Surrogate-model predictions

At the estimated r2SCAN+rVV10 level, LuMg (100) (Pm-3m) on a GeO2 (01-11) (P3121) substrate (remark: this method failed a lab check: work of separation) shows an ideal work of separation of 4.1 J m⁻².

At the estimated r2SCAN+rVV10 level, RuO2 (110) (P42/mnm) on an Y3TaO7 (110) (C2221) substrate (remark: this method failed a lab check: work of separation) shows an ideal work of separation of 1.5 J m⁻².

At the estimated r2SCAN+rVV10 level, Mo (110) on Li3PO4 (010) (lithiophosphate type) (remark: this method failed a lab check: a work of adhesion's change between two substrates) shows an ideal work of separation of 0.7 J m⁻².

At the estimated r2SCAN+rVV10 level, P2/c MgWO4(010) on Pmn21 AgCd2GaS4(100) shows an ideal work of separation of 0.6 J m⁻².

At the estimated r2SCAN+rVV10 level, I41md TaP(101) on Fm-3m Al(111) shows an ideal work of separation of 2.4 J m⁻².

At the estimated r2SCAN+rVV10 level, V (100) (Im-3m) on a CuS2 (110) (Pa-3) substrate shows an ideal work of separation of 5.3 J m⁻².

At the estimated r2SCAN+rVV10 level, LaPb3 (110) (Pm-3m) on a TiS3 (001) (P21/m) substrate (remark: this method failed a lab check: work of separation) shows an ideal work of separation of 1.2 J m⁻².

At the estimated r2SCAN+rVV10 level, Fm-3m Cu(100) on I4mm BaSrTi2O6(110) [perovskite (100)] (remark: this method failed a lab check: work of separation) shows an ideal work of separation of 1.4 J m⁻².

According to estimated r2SCAN+rVV10, RuAl (110) on BaWO4 (001) (scheelite type) (remark: this method failed a lab check: a work of adhesion's change between two substrates) has an ideal work of separation of 0.6 J m⁻².

At the estimated r2SCAN+rVV10 level, Nb4O5 (201) (P42/nmc) on a TlInS2 (0001) (P63/mmc) substrate (remark: this method failed a lab check: work of separation) shows an ideal work of separation of 0.5 J m⁻².

At the estimated r2SCAN+rVV10 level, TiAl (101) on MoC (10−10) (tungsten carbide type) (remark: this method has passed no lab check, and failed one on pairs that react) shows an ideal work of separation of 4.8 J m⁻².

According to estimated r2SCAN+rVV10, NbB2 (10-11) (P6/mmm) on a ScPt (111) (Pm-3m) substrate has an ideal work of separation of 2.9 J m⁻².

At the estimated r2SCAN+rVV10 level, NaLuS2 (10-14) (R-3m) on a Rb2Se (110) (Fm-3m) substrate shows an ideal work of separation of 0.6 J m⁻².

According to estimated r2SCAN+rVV10, Ir2P (100) (Fm-3m) on a RuAl (110) (Pm-3m) substrate has an ideal work of separation of 5 J m⁻².

At the estimated r2SCAN+rVV10 level, Pm-3m SrHg(100) on P42/n Zr3Si(100) shows an ideal work of separation of 2.3 J m⁻².

At the estimated r2SCAN+rVV10 level, Pnma Bi2S3(100) on Pna21 ZnSiN2(010) shows an ideal work of separation of 0.7 J m⁻².

At the estimated r2SCAN+rVV10 level, ScPO4 (110) (I41/amd) on a RuGa2 (010) (Fddd) substrate shows an ideal work of separation of 0.5 J m⁻².

At the estimated r2SCAN+rVV10 level, Fm-3m KCl(110) on Pnnm FeSe2(101) shows an ideal work of separation of 0.3 J m⁻².

At the estimated r2SCAN+rVV10 level, R-3m Bi2Te3(0001) on P63/mmc MoS2(0001) shows an ideal work of separation of 0.3 J m⁻².

According to estimated r2SCAN+rVV10, Al (111) on SrHfO3 (001) (orthorhombic perovskite type) (remark: this method failed a lab check: a work of adhesion's change between two substrates) has an ideal work of separation of 1.2 J m⁻².

At the estimated r2SCAN+rVV10 level, TiIr3 (110) (Pm-3m) on a VB2 (10-11) (P6/mmm) substrate shows an ideal work of separation of 4.4 J m⁻².

According to estimated r2SCAN+rVV10, CuZn (110) on ZrN (110) (rock salt type) (remark: this method has passed no lab check, and failed one on pairs that react) has an ideal work of separation of 2.6 J m⁻².

According to estimated r2SCAN+rVV10, PdGe (111) (Pnma) on a DyH2 (111) (Fm-3m) substrate has an ideal work of separation of 2.1 J m⁻².

At the estimated r2SCAN+rVV10 level, NiAl (111) (Pm-3m) on a Nb3Al2C (110) (P4132) substrate shows an ideal work of separation of 4 J m⁻².